These calculated values have been blurred a little, so none is exact.

This section concerns B on Si's site next to C on Si's site in 4H-SiC (P63mc), whose (1+/0) CTL above the VBM in approximate DFT (r2SCAN) is about 0.44 eV.
Note that the approximate DFT (r2SCAN) (6+/4+) CTL above the VBM for the tin–carbon complex (Sn_{Hf}–C_{O}) in baddeleyite-type HfO2 (remark: the host may rearrange around C_O–Sn_Hf(+6); C_O–Sn_Hf(+6) may not be converged) is 0.69 eV.
For the hydrogen–oxygen complex (H_{i}–O_{N}) in beta-Si3N4 (P6_3/m) (remark: the host may rearrange around O_N–H_i(-4); some electrons of O_N–H_i(-4) may be the host's own; O_N–H_i(-4) may not be converged), the approximate hybrid DFT (HSE06) (2-/4-) CTL above the VBM is 5.68 eV.
What does approximate DFT (r2SCAN) give for the (0/2-) CTL above the VBM of the titanium–silicon complex (Ti_{Si}–Si_{N}) in beta-Si3N4? about 3.17 eV.
We report the approximate hybrid DFT (HSE06) (1+/0) CTL above the VBM for the carbon–carbon complex (C_{N}–C_{B}) in h-BN (P6_3/mmc) as about 1.2 eV.
Method: approximate DFT (r2SCAN); property: (1+/0) CTL above the VBM; structure: the germanium–carbon complex (Ge_{Ga}–C_{N}) in GaN; value: about -0.2 eV.
The table lists the approximate hybrid DFT (HSE06) (1+/1-) CTL above the VBM for the vacancy–yttrium complex (Va_{O}–Y_{Hf}) in HfSiO4 (I4_1/amd) as about 3.1 eV.
What does approximate PBE0 give for the (2+/1+) CTL above the VBM of Si on Hf's site next to Si on Hf's site in HfZrO4 (Pc, an ordered alloy) (remark: the host may rearrange around Si_Hf–Si_Hf(+2))? about 0.20 eV.
Next is the vacancy–aluminum complex (Va_{C}–Al_{C}) in diamond (C) (remark: Al_C–v_C(-3) may not be converged), where approximate DFT (r2SCAN) puts the (2-/3-) CTL above the VBM at about 3.52 eV.
At the approximate PBE0 level, the (1-/2-) CTL above the VBM for the zirconium–calcium complex (Zr_{Al}–Ca_{Al}) in α-Al2O3 is 8.1 eV.
Our approximate PBE0 estimate of the (2+/1+) CTL above the VBM for the titanium–lutetium complex (Ti_{Hf}–Lu_{Hf}) in monoclinic HfO2 (P2_1/c) is 0.1 eV.
For C on S's site in 2H-MoS2 (P63/mmc), we find the approximate DFT (r2SCAN) (1-/2-) CTL above the VBM to be 1.3 eV.
Entry for the lutetium–fluorine complex (Lu_{Hf}–F_{O}) in m-HfO2: approximate hybrid DFT (HSE06) (1+/0) CTL above the VBM = 0.22 eV.
Property: (0/1-) CTL above the VBM; system: F on O's site next to Ti on Mg's site in MgO (Fm-3m) (remark: at or just beyond a band edge in HSE06); approximate hybrid DFT (HSE06) value: 6.7 eV.
When the oxygen–fluorine complex (O_{i}–F_{O}) in bixbyite Y2O3 (remark: F_O–O_i(-1) has rearranged away from the named sites; F_O–O_i(-2) has rearranged away from the named sites; at or just beyond a band edge in HSE06) is treated with approximate PBE0, the (1-/2-) CTL above the VBM is 6.05 eV.
